Surrogate-model predictions

formula	theory	work of separation [J m⁻²]
tetragonal K<sub>2</sub>UO<sub>4</sub>(001) on a trigonal Li<sub>2</sub>CeN<sub>2</sub>(0001) substrate	ML-r²SCAN+rVV10	0.7